Estimates from a network trained on simulations for materials that may not exist

When TlBrF [Pm] is calculated with ML-r2SCAN+rVV10, the ΔE(VB1–VB2) is 0.325 eV. We ran ML-r2SCAN+rVV10 on Rb4CrCuSn2F14 [P-1] and found that its ΔE(VB1–VB2) is 0.536 eV.